Source of all values: a machine-learned model estimating the named method's output, not calculations or measurements. Some random noise has been added.

Property: binding energy (neutral pair relative to its separate neutral parts, positive if bound); system: a defect pair in AlN with one Bi atom in place of a host N atom next to one Pt atom in place of a host Al atom; ML-estimated HSE06 value: 3.9 eV.
Turning to H at an interstitial site next to the Zn_Ge substitutional defect in germanium, the ML-estimated HSE06 defect binding energy (pair and separate parts all uncharged, positive means bound) amounts to 1.7 eV.
The short answer is that the ML-estimated r2SCAN segregation energy for the CoSi/SiGe(110) heterointerface hosting the P-on-Si substitution (remark: an idealized interface) is about -1.0 eV.
Our ML-estimated r2SCAN estimate of the segregation energy per atom (most stable interface position minus a position inside the semiconductor) for an interface between TiPt8 (relaxed from COD 1522696) and Si(110) containing a single H interstitial (remark: an idealized interface) is -1.1 eV.
With ML-estimated HSE06, the defect-pair binding energy for the 1NN complex of one Zr atom in place of a host Ge atom with the Ag interstitial in SiGe (F-43m) (remark: all defects neutral) is 2.4 eV.
If ML-estimated r2SCAN is used for the Te-on-Ge substitution at the Ge(001) face beneath a layer of Lu5Si3 (remark: an idealized interface), the resulting segregation energy (best interface site versus semiconductor bulk, negative values favour pile-up) is -2.6 eV.
The ML-estimated r2SCAN value of the best-site segregation energy for Sb substituting for Ge at the interface of Li (bcc) on Ge(001) (remark: an idealized interface) is about -1.66 eV.
The short answer is that the ML-estimated r2SCAN segregation energy per atom (most stable interface position minus a position inside the semiconductor) for an extra Pd atom between lattice sites at the Ge(110) face beneath a layer of TiSi (FeB type) (remark: an idealized interface) is -2.0 eV.
Estimated neutral-state binding energy for the nearest-neighbour pair of Ta substituting for Al and a single Ni atom replacing Al in Al2O3 (C2/m) (ML-estimated HSE06): about 1.27 eV.
Property: interfacial segregation energy (energy at the preferred interface site, taking the semiconductor interior as zero); system: the Hf interstitial at the interface of Si(001) with an overlayer of Mo3Ge (remark: an idealized interface); ML-estimated r2SCAN value: about -3.35 eV.
